ML-HSE06 predicts that the point defect Ca_K in hexagonal KCaP3O9 (P-6c2, #188) (remark: further charges may be stable) has an acceptor ionization energy (0/−) of 6.56 eV.
ML-r²SCAN with HSE06 band edges gives the point defect V_Mg in hexagonal MgSi4C4 (P-6m2, #187) (remark: further charges may be stable) an acceptor ionization energy (0/−) of 0.21 eV.
ML-DD-RSH-CAM gives the point defect H_i in monoclinic Zn7HfPO4N5 (Cc, #9) (remark: further charges may be stable) an acceptor ionization energy (0/−) of 3.85 eV.
ML-r²SCAN with HSE06 band edges predicts that the point defect N_Si in tetragonal BeSiN2 (I-42d, #122) (remark: further charges may be stable) has an acceptor ionization energy (0/−) of 3.48 eV.